Surrogate-model predictions

surrogate r2SCAN+rVV10 predicts that a ZrB2(10-11) [P6/mmm]/V3Sn(100) [Pm-3n] stack has a work of separation of 3.88 J/m².
surrogate r2SCAN+rVV10 gives Fm-3m NiSi2(111) on P21/m PbTi3O7(001) (remark: this method failed a lab check: work of separation) a work of separation of 1.62 J/m².
surrogate r2SCAN+rVV10 predicts that a CoGe2(111) [Cmce]/Au(110) [Fm-3m] stack has a work of separation of 2.2 J/m².
surrogate r2SCAN+rVV10 gives a Nb5Se4(100) [I4/m]/In2O3(100) [Ia-3] stack (remark: this method failed a lab check: work of separation) a work of separation of 1.36 J/m².
surrogate r2SCAN+rVV10 gives a Mo3Si(100) [Pm-3n]/PtIn2(110) [Fm-3m] stack a work of separation of 2.83 J/m².
surrogate r2SCAN+rVV10 predicts that an ErMg(111) [Pm-3m]/SrF2(111) [Fm-3m] stack (remark: this method failed a lab check: work of separation) has a work of separation of 0.75 J/m².
surrogate r2SCAN+rVV10 predicts that a W(100) [Im-3m]/CaCd2Sb2(0001) [P-3m1] stack (remark: this method failed a lab check: work of separation) has a work of separation of 2.59 J/m².
surrogate r2SCAN+rVV10 predicts that Im-3m K(111) on Pmn21 Cu2CdSiS4(010) (remark: this method failed a lab check: work of separation) has a work of separation of 0.66 J/m².
surrogate r2SCAN+rVV10 predicts that a TaN(100) [Fm-3m]/Ta2C(10-10) [P-3m1] stack has a work of separation of 4.75 J/m².
surrogate r2SCAN+rVV10 gives a NdB3O6(10-1) [C2/c]/TmOI(001) [P4/nmm] stack a work of separation of 0.3 J/m².
surrogate r2SCAN+rVV10 gives Pbcn W2C(010) on Fm-3m ZrO2(110) (remark: this method failed a lab check: work of separation) a work of separation of 2.66 J/m².
surrogate r2SCAN+rVV10 predicts that a MnO2(100) [P4_2/mnm]/LiTaO3(11-20) [R3c] stack has a work of separation of 2.9 J/m².
surrogate r2SCAN+rVV10 predicts that a TeO3(11-20) [R-3c]/TaBO4(110) [I4_1/amd] stack has a work of separation of 1.6 J/m².
surrogate r2SCAN+rVV10 gives a Cu3Ge(001) [Pmmn]/Co2FeAl(100) [Fm-3m] stack a work of separation of 3.66 J/m².
surrogate r2SCAN+rVV10 predicts that Immm V3B4(001) on F-43m GaN(100) (remark: this method failed a lab check: work of separation) has a work of separation of 4.72 J/m².
surrogate r2SCAN+rVV10 gives a SrSn(010) [Cmcm]/NbPd3(112) [I4/mmm] stack a work of separation of 1.76 J/m².
surrogate r2SCAN+rVV10 gives the Sb(0001)/rock salt-structured TaN(110) interface (remark: this method has passed no lab check, and failed one on pairs that react) a work of separation of 1.54 J/m².
surrogate r2SCAN+rVV10 predicts that a NaCl(110) [Fm-3m]/CaTiO3(100) [Pnma] stack has a work of separation of 0.86 J/m².
surrogate r2SCAN+rVV10 gives C2/m CoGe(110) on R3m Sb2TeSe2(0001) (remark: this method failed a lab check: work of separation) a work of separation of 1.14 J/m².
surrogate r2SCAN+rVV10 predicts that a Sb2Te3(0001) [R-3m]/CaCN2(01-12) [R-3m] stack has a work of separation of 0.31 J/m².
surrogate r2SCAN+rVV10 gives P63/mmc Ti2AlN(10-10) on I4/mcm TiSb2(101) a work of separation of 1.7 J/m².
surrogate r2SCAN+rVV10 predicts that a KErTe2(0001) [R-3m]/CaF2(111) [Fm-3m] stack has a work of separation of 0.21 J/m².
surrogate r2SCAN+rVV10 gives the Cd(0001)/NaTaO3(010) interface (remark: this method failed a lab check: a work of adhesion's change between two substrates) a work of separation of 0.45 J/m².
surrogate r2SCAN+rVV10 predicts that a LaSn3(110) [Pm-3m]/FeP2(010) [Pnnm] stack (remark: this method failed a lab check: work of separation) has a work of separation of 1.96 J/m².